Output of a DFT surrogate for possibly hypothetical materials (not first-principles results)

[ML-r²SCAN] hafnium carbide/gallium arsenide (110): interfacial energy = 0.7 J/m²
[ML-RPBE] C₉Mn₂Mo₆Ta₆Ti₄ in C2/m, (001) facet: CO adsorption energy using the revised PBE functional of Hammer, Hansen and Nørskov = -1.9 eV
[ML-r2SCAN with HSE06's shift] 57La₂O₃–31Na₂O–12Ga₂O₃ glass (mol%) (remark: a learned potential made the glass; this method failed a lab check): estimated optical band gap (Tauc) = 4.5 eV
[an ML model of a learned potential] As₅₁Ga₇Se₂₅S₁₇ glass: density (d) = 4.1 g cm⁻³
[ML-r2SCAN+D3] Ge₃₁Ta₁₀Sb₄₀Se₁₉ glass (remark: a learned potential made the glass): formation energy E_f = -0.2 eV/atom
[ML-r2SCAN+rVV10] AlCrS₃ in P3m1, (0001) facet: surface energy per unit area = 0.1 J/m²
[ML-r²SCAN] O₅SiTe in P-1, neutral V_O center, in the oxygen-rich limit: defect formation enthalpy ΔHf = 2.1 eV
[ML-r²SCAN] CrGaHf₂ in P4/mmm: ħω_p = 3.5 eV
[ML-HSE06] TiBr2 in P-3m1: ε∞ = 3.7
[ML-r2SCAN on a learned potential's paths] strontium aluminate in Fd-3m, O vacancy hopping, ion charge: -2, path: the easiest: barrier height for migration = 0.4 eV
[ML-DD-RSH-CAM] cadmium telluride in R3m, Cdᵢ center (remark: further charges may be stable): (0/-1) charge transition level above the VBM = 2.1 eV
[ML-r2SCAN+rVV10] 78B₂O₃-22La₂O₃ glass (mol%) (remark: a learned potential made the glass): ΔEf = -2.9 eV/atom
[ML-r2SCAN+rVV10 with HSE06 band edges] P42/nmc Zn3P2(100) on Fm-3m MgO(100): valence band offset ΔEv (positive if lower in the substrate) = 2.7 eV
[ML-r²SCAN] film of Hf₃Sr on zirconia (remark: a learned potential made the glass; this method failed a lab check): WF_eff = 3.5 eV
[ML-r²SCAN] AgIn₆La₂Pt₄Sc in I4/mmm: ħω_p = 4.0 eV
[ML-r²SCAN] Fe₃₀Co₄₃Ta₁₅Nb₁₂ glass (remark: a learned potential made the glass): mass per unit volume = 10.3 g cm⁻³